# Approximate values from a learned model

ML-r2SCAN+rVV10 with HSE06 band edges run on NbP(101) [I41md] contact on AgAlTe2(110) [I-42d], fit 3 (remark: this method failed a lab check) finished: ΦBn = 1.01 eV
ML-r2SCAN+rVV10 with HSE06 band edges run on P3112 V6C5(10-12) on P42/nmc ZrO2(100) (remark: this method failed a lab check) finished: ΦBn = 1.70 eV
ML-r2SCAN+rVV10 with HSE06 band edges run on TiN(100) [Fm-3m] contact on HfGeO4(001) [I41/a] (remark: this method failed a lab check) finished: ΦBn = 1.13 eV
ML-r2SCAN+rVV10 with HSE06 band edges run on Cu2GeTe3(010) [Imm2] contact on PtS2(0001) [P-3m1] (remark: this method failed a lab check) finished: ΦBn = 0.39 eV
ML-r2SCAN+rVV10 with HSE06 band edges run on Zn(0001) [P63/mmc] contact on Sr2ZnN2(110) [I4/mmm] (remark: this method failed a lab check) finished: ΦBn = 0.19 eV
ML-r2SCAN+rVV10 with HSE06 band edges run on Al(110) [Fm-3m] contact on YN(100) [Fm-3m] (remark: this method failed a lab check) finished: ΦBn = -0.32 eV
ML-r2SCAN+rVV10 with HSE06 band edges run on Mo2C(101) [Pbcn] contact on K3Sb(10-10) [P63/mmc], fit 2 (remark: this method failed a lab check) finished: ΦBn = -0.25 eV
ML-r2SCAN+rVV10 with HSE06 band edges run on Sb2Te(0001) [P-3m1] contact on PbS(100) [Fm-3m] (remark: this method failed a lab check) finished: ΦBn = 0.22 eV
ML-r2SCAN+rVV10 with HSE06 band edges run on Pm-3m NdHg(100) on Fd-3m Si(111) (remark: this method failed a lab check; 4f levels left out) finished: ΦBn = 0.37 eV
ML-r2SCAN+rVV10 with HSE06 band edges run on Cu(110) [Fm-3m] contact on CuGaO2(01-12) [R-3m] (remark: this method failed a lab check) finished: ΦBn = 0.83 eV
ML-r2SCAN+rVV10 with HSE06 band edges run on Pd(111) [Fm-3m] contact on BaMg2P2(0001) [P-3m1] (remark: this method failed a lab check) finished: ΦBn = 0.51 eV
ML-r2SCAN+rVV10 with HSE06 band edges run on P63/mmc Re(0001) on I4/mcm CsN3(100) (remark: this method failed a lab check) finished: ΦBn = 2.17 eV
ML-r2SCAN+rVV10 with HSE06 band edges run on V(111) [Im-3m] contact on InSe(0001) [P63/mmc] (remark: this method failed a lab check) finished: ΦBn = 0.70 eV
ML-r2SCAN+rVV10 with HSE06 band edges run on Cmcm BaPd(010) on Ibam Ba2ZnAs2(010) (remark: this method failed a lab check) finished: ΦBn = 0.14 eV
ML-r2SCAN+rVV10 with HSE06 band edges run on Cu(100) [Fm-3m] contact on PbBr2(001) [Pnma] (remark: this method failed a lab check) finished: ΦBn = 0.77 eV
ML-r2SCAN+rVV10 with HSE06 band edges run on Co2FeAl(110) [Fm-3m] contact on AlSb(110) [F-43m] (remark: this method failed a lab check) finished: ΦBn = 0.76 eV